Surrogate-model predictions for materials that may not exist (not calculations):

* AlAs0.9375P0.0625–GaAs0.75P0.25 heterointerface, strained to InP (001): ML-HSE06 + spin-orbit coupling (remark: this method failed a lab check) valence band lineup (first layer measured from the second layer) -0.55 eV
* GaAs0.9375P0.0625/Al0.3125Ga0.6875P on InP(001): ML-HSE06 + spin-orbit coupling (remark: this method failed a lab check) valence band lineup (first layer measured from the second layer) 0.37 eV
* AlSb–In0.5Al0.5As0.875Sb0.125 heterointerface, strained to InAs (001): ML-HSE06 + spin-orbit coupling (remark: this method failed a lab check) valence band lineup (first layer measured from the second layer) 0.25 eV
* In0.5Al0.5As–Al0.375Ga0.625Sb heterointerface, strained to InP (001): ML-HSE06 + spin-orbit coupling (remark: this method failed a lab check) valence band lineup (first layer measured from the second layer) -1.00 eV
* GaAs0.0625Sb0.9375–Al0.6875Ga0.3125Sb heterointerface, strained to GaSb (001): ML-HSE06 + spin-orbit coupling (remark: this method failed a lab check) valence band lineup (first layer measured from the second layer) 0.29 eV
* In0.125Al0.875As0.25Sb0.75–InAs0.25P0.625Sb0.125 heterointerface, strained to GaSb (001): ML-HSE06 + spin-orbit coupling (remark: this method failed a lab check) valence band lineup (first layer measured from the second layer) 0.16 eV
* Al0.4375Ga0.5625As–In0.9375Al0.0625P heterointerface, strained to Ge (110): ML-HSE06 + spin-orbit coupling (remark: this method failed a lab check) valence band lineup (first layer measured from the second layer) 0.06 eV
* Al0.4375Ga0.5625As0.625P0.375/Si0.15625Ge0.84375 on Ge(110): ML-HSE06 + spin-orbit coupling (remark: this method failed a lab check) valence band lineup (first layer measured from the second layer) -0.90 eV